Estimates, from a fitted model

Columns: ML-estimated low-frequency dielectric constant; ML-estimated band gap [eV]; ML-estimated total thermal conductivity [W m⁻¹ K⁻¹]; ML-estimated volume per atom [Å³/atom]; ML-estimated Debye temperature [kelvins]
V$_2$CeBrO$_9$, 12.3 2.47 1.9 15.39 311
Hf$_2$GeSO$_5$, 16.2 4.03 4.0 12.69 419
SrAs2O6, 9.3 5.09 7.3 12.37 492
Ba2Ta4Cu3O15 (P-3m1), 47.0 2.37 2.7 12.60 374
Mn0.2Si0.8, 33.0 0.49 11 13.41 734
Ba2HoNbPr0.0175Sm0.0005O6.036, 39.7 3.80 2.8 15.02 437
potassium triborate (KB$_3$O$_5$), 4.89 6.86 3.9 11.81 451
orthorhombic potassium nickel sulfide (K$_2$NiS$_2$) (No. 72), 7.9 1.72 2.0 25.9 235
Mo$_3$Ag$_3$Ti$_2$K$_3$O$_{16}$, 17.8 2.83 0.9 14.74 291
Sr$_{1.7}$Ba$_{0.3}$DyTaCe$_{0.018}$O$_{6.04}$, 26.6 4.52 2.0 14.44 421
PtBaO3, 14.6 1.90 4.0 14.78 259
NiNa$_2$H$_4$S$_2$O$_{10}$, 6.0 4.95 2.3 10.13 457
SrAl2GeN2O3 (P212121), 9.8 4.50 3.5 12.99 539
AgScH$_2$As$_2$O$_8$, 9.3 3.62 1.4 11.92 341
lithium calcium vanadium oxide (Li$_2$CaV$_4$O$_{12}$), 8.9 2.84 2.2 13.24 422
SrDy2Cu2S6, 15.2 1.85 1.1 20.8 282